Surrogate-model predictions

compound  theory  remark  work of separation [J/m²]
Fd-3m MgAl2O4(110) on top of P42/mnm SnO2(110)  ML-estimated r2SCAN+rVV10  -  1.26
Cmcm SrSn(010) on top of P63/mmc La(0001)  ML-estimated r2SCAN+rVV10  -  0.97
P-62m TaN(11-20) on top of C2/m NbSb2(20-1)  ML-estimated r2SCAN+rVV10  -  0.87
C2/m NbAs2(10-1) on top of P63/mmc AuSn(10-11)  ML-estimated r2SCAN+rVV10  -  1.32
Pa-3 CuS2(100) on top of F-43m InP(110)  ML-estimated r2SCAN+rVV10  this method failed a lab check: work of separation  0.6
Ta(110) on wurtzite-type ZnO(10−10)  ML-estimated r2SCAN+rVV10  this method failed a lab check: a work of adhesion's change between two substrates  2.77
P63/mmc LiO(10-12) on top of Pnma Ca2Sn(100)  ML-estimated r2SCAN+rVV10  -  2.67
I4/mcm CoSn2(100) on top of I41md TaP(101)  ML-estimated r2SCAN+rVV10  -  1.89
Pbcn Mo2C(010) on top of Pnma BaI2(001)  ML-estimated r2SCAN+rVV10  this method failed a lab check: work of separation  1.16
P63/mmc Sr(0001) on top of Cmce Ga(001)  ML-estimated r2SCAN+rVV10  -  2.12
Fm-3m SrCl2(110) on top of Fd-3m C(110)  ML-estimated r2SCAN+rVV10  -  0.29
C2/m Sc2Si2O7(110) on top of Fm-3m CeO2(111)  ML-estimated r2SCAN+rVV10  -  1.48
I4/mmm In(101) on top of Cmcm CaPtO3(110)  ML-estimated r2SCAN+rVV10  this method failed a lab check: work of separation  2.32
Ce(111) on CuAl2-type Mo2B(101)  ML-estimated r2SCAN+rVV10  this method has passed no lab check, and failed one on pairs that react  3.73
Fm-3m Al(100) on P6/mmm Li3N(11-20)  ML-estimated r2SCAN+rVV10  this method failed a lab check: work of separation  2.03
P6/mmm YSi2(10-10) on P-6m2 LiPd(10-11)  ML-estimated r2SCAN+rVV10  -  2.48